Machine-learning estimates, not calculations

Q: What does ML-predicted r2SCAN+rVV10 give for TaGe₂(101̄1) [P6₂22] covered by Sn(110) [I4₁/amd]?
A: The work of separation is 1.83 J/m².

Task: estimate the ML-predicted r2SCAN+rVV10 result for La₂GeI₂(0001) [R3̄m] covered by WC(112̄0) [P6̄m2] (remark: this method failed a lab check: work of separation).
Answer: work of separation 0.57 J/m²

Task: estimate the ML-predicted r2SCAN+rVV10 result for NiGe(001) [Pnma] covered by Pd₇Se₄(010) [P2₁2₁2].
Answer: work of separation 2.54 J/m²

Task: estimate the ML-predicted r2SCAN+rVV10 result for P213 CoSi(110) on Pm-3m YMg(110).
Answer: work of separation 2.93 J/m²

Task: estimate the ML-predicted r2SCAN+rVV10 result for TiB₂(101̄2) [P6/mmm] covered by Ti₅Te₄(100) [I4/m].
Answer: work of separation 1.7 J/m²

Task: estimate the ML-predicted r2SCAN+rVV10 result for SrSnO₃(001) [Pnma] covered by AgI(110) [F4̄3m].
Answer: work of separation 0.56 J/m²

Task: estimate the ML-predicted r2SCAN+rVV10 result for BaTiO₃(100) [P4mm] covered by ErSb(100) [Fm3̄m] (remark: this method failed a lab check: work of separation).
Answer: work of separation 1.14 J/m²

Q: What does ML-predicted r2SCAN+rVV10 give for B₆O(011̄2) [R3̄m] covered by LaCuO₃(112̄0) [R3̄c] (remark: this method failed a lab check: work of separation)?
A: The work of separation is 3.91 J/m².

Task: estimate the ML-predicted r2SCAN+rVV10 result for Pnma TiSi(110) on Fm-3m Pt(111).
Answer: work of separation 4.33 J/m²

Task: estimate the ML-predicted r2SCAN+rVV10 result for Pbcn Rh2O3(010) on R-3c NdAlO3(11-20).
Answer: work of separation 2.45 J/m²

Task: estimate the ML-predicted r2SCAN+rVV10 result for Cu(111) [Fm3̄m] covered by TaN(101̄0) [P6̄m2].
Answer: work of separation 1.88 J/m²

Task: estimate the ML-predicted r2SCAN+rVV10 result for Ni₃Sn₄(001) [C2/m] covered by NiB(111) [Cmcm].
Answer: work of separation 2.35 J/m²